These calculated values have been blurred a little, so none is exact

compound & space group & system & functional & remark & result \\
\hline
N2OSi2 & Cmc21, #36 & Sn diffusing interstitially, orthorhombic, q = 0 & approximate DFT (r2SCAN) & - & migration barrier (along [0 0 1]) 0.95 eV \\
4H-SiC & P63mc & vanadium (V, which isn't a vacancy) on Si's site next to a vacancy of C & approximate hybrid DFT (HSE06) & - & binding energy (positive if they attract) (vanadium_Si(-1) + v_C(-1) → vanadium_Si–v_C(-2)) 2.91 eV \\
C & Fd-3m, #227 & Ru diffusing interstitially, diamond-cubic, q = 0, unpaired electrons: 2 & approximate DFT (r2SCAN) & If the spin changes on the way, to 0 unpaired electrons, the barrier in r2SCAN could be as low as 4.01 eV; If the spin changes on the way, to 0 unpaired electrons, the barrier in HSE06 could be as low as 3.85 eV & migration barrier (in all three dimensions) 4.75 eV \\
HfZrO4 & Pc & La on Hf's site next to W on Hf's site, an ordered alloy & approximate hybrid DFT (HSE06) & some electrons of La_Hf–W_Hf(-4) may be the host's own; some electrons of W_Hf(-3) may be the host's own & binding energy (positive if they attract) (La_Hf(-1) + W_Hf(-3) → La_Hf–W_Hf(-4)) -0.05 eV \\
GaN & - & Sn(Ga)-N(i) complex & approximate hybrid DFT (HSE06) & - & transition level below conduction band (+1/0) 1.37 eV \\
HfSiO4 & I41/amd & Al on Si's site next to Ti on Hf's site & approximate hybrid DFT (HSE06) & - & binding energy (positive if they attract) (Al_Si(+1) + Ti_Hf(+1) → Al_Si–Ti_Hf(+2)) 0.07 eV \\
zinc-blende GaP & F-43m & N on P's site next to Te on P's site & approximate hybrid DFT (HSE06) & the host may rearrange around N_P–Te_P(-1) & binding energy (positive if they attract) (Fermi level at the conduction band's bottom) 0.35 eV \\
β-Ga2O3 & C2/m, #12 & Ca(Ga)-In(Ga) complex & approximate hybrid DFT (HSE06) & - & binding energy (positive if they attract) (Fermi level at the conduction band's bottom) -0.09 eV \\
AlN & - & Ca(Al)-Mg(Al) complex & approximate hybrid DFT (HSE06) & - & transition level above valence band (-1/-2) 1.66 eV \\
α-quartz O2Si & P3221, #154 & Hf(Si)-V(Si) complex & approximate hybrid DFT (HSE06) & the host may rearrange around Hf_Si–v_Si(-1); Hf_Si–v_Si can rearrange into a lower defect & binding energy (positive if they attract) (Hf_Si(0) + v_Si(-1) → Hf_Si–v_Si(-1)) 4.4 eV \\
rhombohedral AlLaO3 & - & Ca(La)-Hf(Al) complex & approximate hybrid DFT (HSE06) & - & transition level above valence band (+1/0) -0.26 eV \\
HfO2 & Pca21, #29 & Zr(Hf)-H(i) complex & approximate hybrid DFT (HSE06) & - & binding energy (positive if they attract) (Fermi level at mid-gap) 0.14 eV \\
molybdenite (MoS2) & P63/mmc, #194 & Ta(Mo)-V(S) complex & approximate hybrid DFT (HSE06) & - & binding energy (positive if they attract) (Ta_Mo(-1) + v_S(0) → Ta_Mo–v_S(-1)) 0.31 eV \\
monoclinic O2Zr & P21/c, #14 & Sr(Zr) center & approximate hybrid DFT (HSE06) & the host may rearrange around Sr_Zr(0) & transition level above valence band (0/-2) 1.52 eV \\
GaInO4Zn & P2/m, #10 & Mg(Zn)-V(Zn) complex, an ordered alloy & approximate hybrid DFT (HSE06) & - & binding energy (positive if they attract) (Mg_Zn(0) + v_Zn(-2) → Mg_Zn–v_Zn(-2)) -0.13 eV \\
Si & - & Ge(Si)-Se(Si) complex & approximate hybrid DFT (HSE06) & - & transition level above valence band (+1/0) 0.91 eV \\